About these data: all values are estimated by a machine-learned model of the named method and are neither calculated nor measured. Some random noise has been added.

Density functional theory with ML-predicted HSE06 puts the neutral complex binding energy for a pair of adjacent defects in zinc-blende BAs comprising one Se atom in place of a host As atom and the O_As substitutional defect at 0.8 eV.
With exchange and correlation described by ML-predicted r2SCAN, the relaxed work of separation (impurity left on the energetically preferred surface) for the Ag(111)/Ru-ended caesium chloride-type RuSi(111) interface after the addition of an amount of Mg equivalent to 1.33 ML (remark: not checked against measurements) is 1.96 J/m2.
The ML-predicted HSE06 functional places the defect binding energy (pair and separate parts all uncharged, positive means bound) for a pair of adjacent defects in SiGe (F-43m) comprising one Cu atom in place of a host Ge atom and substitutional Mg on the Ge site at 0.7 eV.
For the relaxed work of separation (impurity left on the energetically preferred surface) of the Cu(001)/CaF2(111) (fluorite structure) interface with O at 13.1 atoms per nm² (remark: not checked against measurements), ML-predicted r2SCAN yields 0.3 J/m².
Entry for the Fe interstitial at the interface of Si(110) with an overlayer of Sr5Ge3 (remark: an idealized interface): ML-predicted r2SCAN dopant segregation energy = -1.64 eV.
Based on ML-predicted HSE06, the pairwise binding energy for SiGe, ordered as zinc blende (the real alloy is random) containing a single Na atom replacing Ge and one Y atom in place of a host Ge atom as nearest neighbours (remark: all defects neutral) is estimated at 3.06 eV.
For one Fe atom in an interstitial position as a nearest neighbour of one C atom in an interstitial position in In2O3 (Ia-3), ML-predicted HSE06 gives the complex binding energy (sum of the two neutral formation energies minus that of the neutral pair) as about 2.2 eV.
Modelling the Zn interstitial immediately neighbouring one Fe atom in place of a host Si atom in SiGe, ordered as zinc blende (the real alloy is random) (remark: all defects neutral) with ML-predicted HSE06, one finds that the binding energy is about 2.2 eV.
With ML-predicted HSE06, the binding energy (cost of moving the two defects far apart, all species neutral) for the 1NN complex of one Te atom in place of a host O atom with Si at a site normally held by O in cuprite Cu2O is -0.17 eV.
Here the interface segregation energy (referenced to the dopant inside the semiconductor, negative if the best interface site attracts it) for an extra Cu atom between lattice sites at the interface between ScPt and SiGe(001) (remark: an idealized interface) is given by ML-predicted r2SCAN as -1.5 eV.
With the ML-predicted r2SCAN+rVV10 functional, the work of separation for a film of Rh(111) on rutile-type IrO2(101) with Cl impurities at 6.1e14 cm⁻² at the interface (remark: this method has passed no lab check, and failed one on pairs that react) works out to about 0.65 J/m².
